| crystal | theory | remark | result |
|---|---|---|---|
| a-Si₀.₈₆Ge₀.₁₄ | ML-HSE06 hybrid DFT | a learned potential made the glass | predicted band gap Eg excluding band-tail states 2.03 eV |
| amorphous scandium silicon yttrium oxynitride (Si/(Sc+Si+Y) = 0.3, Y/(Sc+Si+Y) = 0.24, N/(N+O) = 0.07) | ML-r2SCAN meta-GGA | a learned potential made the glass | predicted band gap including tail states 3.74 eV |
| amorphous silicon aluminum oxynitride (Al/(Si+Al) = 0.12, N/(N+O) = 0.09) | ML-r2SCAN meta-GGA | a learned potential made the glass | predicted band gap including tail states 4.41 eV |
| a-Te₀.₄₃As₀.₃₆Se₀.₂₁ | ML-r2SCAN+D3 | a learned potential made the glass | predicted band gap Eg excluding band-tail states 1.15 eV |
| amorphous Si24Se55S21 | ML-HSE06 hybrid DFT | a learned potential made the glass | predicted band gap Eg excluding band-tail states 2.91 eV |
| amorphous Sb74Al21La5 oxynitride with 36% N | ML-r2SCAN meta-GGA | a learned potential made the glass | predicted band gap including tail states 2.05 eV |
| amorphous Ge17Sb10Te73 | ML-r2SCAN+D3 | a learned potential made the glass | predicted band gap Eg excluding band-tail states 0.91 eV |
| a-Al₀.₈₅Si₀.₁Y₀.₀₅O₁.₅₅ | ML-HSE06 hybrid DFT | a learned potential made the glass | predicted band gap including tail states 5.33 eV |
| a-Se₀.₄₄Te₀.₂₂Ge₀.₁₈As₀.₁₆ | ML-r2SCAN+D3 | a learned potential made the glass | predicted band gap Eg excluding band-tail states 1.40 eV |
| amorphous yttrium silicon oxynitride (Si/(Y+Si) = 0.35, N/(N+O) = 0.11) | ML-r2SCAN meta-GGA | a learned potential made the glass | predicted band gap including tail states 3.78 eV |
| a-Si₀.₈₈Mg₀.₀₉Y₀.₀₃O₁.₉ | ML-r2SCAN meta-GGA | a learned potential made the glass | predicted band gap including tail states 4.80 eV |
| a-Ga₀.₄₆Ta₀.₄₅Mg₀.₀₉O₁.₉ | ML-r2SCAN meta-GGA | a learned potential made the glass | predicted band gap including tail states 3.75 eV |